Approximate values from a learned model (not first-principles results):

- GaC3N5 [P21/c, #14]: ML-r²SCAN conduction-band effective mass 1.31 mₑ
- La2InTaO7 [Cmcm, #63]: ML-r2SCAN+rVV10 conduction-band effective mass 0.96 mₑ
- Cs2VTe2S [P-1, #2]: ML-r2SCAN+rVV10 conduction-band effective mass 4.2 mₑ
- AgIn(TeO4)2 [R-3, #148]: ML-r²SCAN conduction-band effective mass 0.32 mₑ